- CaAg4Bi (space group F-43m): ML-DFT-r2SCAN B_0 73 GPa
- Mg6GaSi (space group Amm2): ML-DFT-r2SCAN B_0 48.5 GPa
- Sc4CaZn2Ga (space group R-3m): ML-DFT-r2SCAN B_0 61 GPa
- DyZr2Ti3CuTe2 (space group Amm2): ML-r2SCAN+rVV10 B_0 111 GPa
- K3InSb2 (space group Ibam): ML-r2SCAN+rVV10 B_0 16.5 GPa
- CaYMg2Ga6Pt8 (space group P1): ML-DFT-r2SCAN B_0 128 GPa
- RuCoB2 (space group Pmc21): ML-DFT-PBEsol B_0 320 GPa
- LiBiPtRh (space group Fm-3m): ML-DFT-r2SCAN B_0 125 GPa